formula; symmetry; case; method; remark; result
BeCl2; Ibam, no. 72; Al(Be); ML-DFT-HSE06; further charges may be stable; (+/0) CTL above the VBM 4.98 eV
In6MgSc5; Immm, no. 71; V(Mg)⁰, Mg-rich; ML-DFT-r2SCAN; -; E_f 0.96 eV
AuGe4Rh2; R-3m, no. 166; -; ML-DFT-r2SCAN; -; bulk modulus B 132 GPa
O8Ra2Ti3; C2/m, no. 12; Ra(i) migration, ion charge: 2, path: the easiest; ML-r²SCAN+rVV10 on a learned potential's paths; -; migration barrier 0.66 eV
Ac2AsO4PTh2; P-1, no. 2; -; ML-DFT-r2SCAN; -; ΔHf -3.16 eV/atom
Y3Pd2Ge4; C2/m; -; ML-DFT-r2SCAN; -; predicted energy gap 0.00 eV
a-Si:H (67 at.% H, density 2.067 g/cm³); -; -; ML-r²SCAN+rVV10; a learned potential made the glass; elastic modulus 71 GPa
a-Si24.2Ta7Al2O62.8N4; -; -; ML-DFT-r2SCAN; a learned potential made the glass; ΔE_form -2.78 eV/atom